According to ML-r²SCAN, BFO4S (R3) (remark: without LO-TO splitting) has a top zone-centre optical mode of 1345 cm⁻¹.
At the ML-r²SCAN level, α-Ag3O4V (remark: without LO-TO splitting) shows a top zone-centre optical mode of 822 cm⁻¹.
At the ML-r²SCAN+U level, KCdCl3 (P63cm) (remark: without LO-TO splitting) shows a top zone-centre optical mode of 259 cm⁻¹.
According to ML-r²SCAN, RhScSi (P-62m) (remark: without LO-TO splitting) has a top zone-centre optical mode of 380 cm⁻¹.
At the ML-r²SCAN level, Nd6O18Sb4W3 (C2/c) (remark: without LO-TO splitting) shows a top zone-centre optical mode of 755 cm⁻¹.
At the ML-PBEsol+U level, Mo2O11V2 (Pmn21) (remark: without LO-TO splitting) shows a top zone-centre optical mode of 1048 cm⁻¹.
At the ML-HSE06 level, Ga3Nb3O30P6Pd2 (P2/c) (remark: without LO-TO splitting) shows a top zone-centre optical mode of 1257 cm⁻¹.
At the ML-r²SCAN+rVV10 level, Cl6Rb2Tc (Fm-3m) (remark: without LO-TO splitting) shows a top zone-centre optical mode of 338 cm⁻¹.
According to ML-PBEsol+U, Mo2O5Si (Fddd) (remark: without LO-TO splitting) has a top zone-centre optical mode of 945 cm⁻¹.
At the ML-r²SCAN+rVV10 level, AsCa2SbSr (P4mm) (remark: without LO-TO splitting) shows a top zone-centre optical mode of 233 cm⁻¹.
At the ML-r²SCAN level, N2Sr3 (R32) (remark: without LO-TO splitting) shows a top zone-centre optical mode of 401 cm⁻¹.
At the ML-r²SCAN+U level, B4Mo3O12Y (Cmc21) (remark: without LO-TO splitting) shows a top zone-centre optical mode of 1386 cm⁻¹.